# Machine-learning estimates (not calculations)

Compound, Space group, Functional, Remark, Result
Zn11Sr, I41/amd, ML-r2SCAN meta-GGA, -, largest intraband plasma frequency 4.2 eV
Ag2Sr2TeSF2, P4mm, ML-r2SCAN meta-GGA, -, estimated direct-gap volume deformation potential aV -3.1 eV
C10H10Br4MnN2, C2/c, ML-r2SCAN+rVV10, -, ΔE to next CB (same spin) 0.0 eV
Sn3Fe3VB6Sb2O23, P-1, ML-r2SCAN+U, -, ΔE to next CB (same spin) 0.1 eV
Zn2Cu5SiCr2, P4/mbm, ML-r2SCAN meta-GGA, -, vl 5.2 km s⁻¹
Ga3Pt4Ba2As, Cmcm, ML-r2SCAN meta-GGA, -, ε1 at 633 nm -5
Mn4OF11, P1, ML-HSE06 hybrid DFT, -, n_max − n_min 0.19
ZnAgMgCa, F-43m, ML-r2SCAN meta-GGA, -, imaginary part of the dielectric constant due to interband transitions at 1 eV 28
CrAsO4, P21/c, ML-r2SCAN+U, -, phonon contribution to the Helmholtz free energy (T = 200 K) 74 meV atom⁻¹
amorphous Hf46Zr31La14Ti9 oxide, -, ML-r2SCAN with HSE06's shift, a learned potential made the glass; this method failed a lab check, index of refraction at 633 nm 2.13
Ga6Mg2Au, Immm, ML-r2SCAN meta-GGA, -, volume-normalized absorption cross section of a small nanosphere in water (400–700 nm) 8.4 μm²/μm³
Nb3Ti4, P21/m, ML-r2SCAN meta-GGA, -, binding energy per atom relative to free atoms (SOC included) 5.3 eV atom⁻¹
Mg4P6N12S, P42/mmc, ML-r2SCAN meta-GGA, -, Poisson's ratio 0.27
VNbLu2O6, P-1, ML-r2SCAN+U shifted to the HSE06 gap, -, direct optical absorption onset E_onset at 1 μm⁻¹ 1.6 eV
CuYFr2Br6, Fm-3m, ML-r2SCAN+rVV10, -, estimated energy gap including spin-orbit interaction 2.7 eV
CoMgSr2N, P4/mmm, ML-r2SCAN meta-GGA, -, imaginary part of the dielectric constant due to interband transitions at 3 eV 7.4